Estimates for ideal, clean interfaces

## bcc Cr(110) with a rock-salt ThGe(100) overlayer
ML-estimated r2SCAN+rVV10 results
work of separation: 2.8 J/m²

## hexagonal Ta4AlC3(0001) with a monoclinic Pt3Si(110) overlayer
ML-estimated r2SCAN+rVV10 results
work of separation: 5.2 J/m²